Estimated by a model fitted to DFT

1. zinc-blende ZnTe, Cu_Zn with a neighbouring V_Zn in charge state -2: ML-r2SCAN energy barrier for diffusion (excluding formation) 1.22 eV
2. SnO2, mobile interstitial Br in the -1 charge state, rutile: estimated HSE06 migration energy 0.36 eV
3. ZnSe, mobile interstitial Ta in charge state +2, zinc-blende: estimated r2SCAN kinetic barrier to long-range diffusion 1.25 eV
4. In2O3 in Ia-3, Ti migration by the interstitial mechanism, bixbyite, charge +2: surrogate r2SCAN migration barrier 1.66 eV
5. monoclinic ZrO2, interstitially diffusing Si [0]: ML-predicted r2SCAN rate-limiting migration barrier 2.09 eV
6. SiC in P63mc, nickel hopping via vacancies, 4H, on C's site, paired with a vacancy of C, charge +1: ML-predicted HSE06 activation energy for migration 4.52 eV
7. orthorhombic NiSi, substitutional Sr on the Ni sublattice diffusing with a Ni vacancy: ML-r2SCAN activation energy for migration 2.58 eV
8. MgO in Fm-3m, Re migration by the interstitial mechanism, rock-salt, charge +3: ML-predicted r2SCAN hopping barrier for long-range diffusion 1.61 eV
9. ZrN, N-site P with an adjacent N vacancy, rock-salt: surrogate r2SCAN activation energy for migration 4.06 eV
10. CaF2, Au interstitial with charge +3, fluorite-type: surrogate HSE06 hopping barrier for long-range diffusion 2.27 eV
11. TaN, Na on Ta moving with a neighbouring V_Ta, WC-type: ML-predicted r2SCAN energy barrier for diffusion (excluding formation) 3.95 eV
12. β-Si3N4, C_N + V_N complex, q = 0: ML-r2SCAN activation energy for migration 5.1 eV
13. α-quartz SiO2, -1 state of Ga interstitial: surrogate r2SCAN long-range migration barrier 0.62 eV
14. Cu2O in Pn-3m, Pt atom at an interstitial site, q = +2, cuprite: ML-estimated r2SCAN migration barrier 1.17 eV
15. Si2N2O, Sn interstitial [+4], orthorhombic: ML-predicted HSE06 hopping barrier for long-range diffusion 1.54 eV
16. HfZrO4 in Pc, Ga migration by the interstitial mechanism, ordered ferroelectric, charge -1: ML-estimated r2SCAN migration barrier 1.23 eV
17. ZnO, F(i) in charge state +1, wurtzite: ML-estimated r2SCAN hopping barrier for long-range diffusion 1.38 eV
18. zinc-blende AlAs, N on As moving with a neighbouring V_As in the +3 charge state: ML-r2SCAN rate-limiting migration barrier 2.15 eV
19. GaP, Mo_i with charge +1, zinc-blende: ML-r2SCAN migration enthalpy 1.08 eV
20. Y2O3 in Ia-3, interstitial Cl diffusion, bixbyite, charge -1: surrogate HSE06 migration barrier 1.52 eV
21. LiTaO3 in R3c, W(i)^0, rhombohedral: ML-HSE06 kinetic barrier to long-range diffusion 1.58 eV
22. CdTe, vacancy-assisted Ti on Cd sites (with V_Cd) with charge -2, zinc-blende: ML-predicted r2SCAN migration enthalpy 1.42 eV
23. quartz-type GeO2, vacancy-assisted C on O sites (with V_O) in charge state -2: ML-predicted r2SCAN migration barrier 3.42 eV
24. CoSi2 in Fm-3m, C hopping via vacancies, fluorite-type, on Si's site, paired with a vacancy of Si: ML-predicted r2SCAN migration barrier 1.69 eV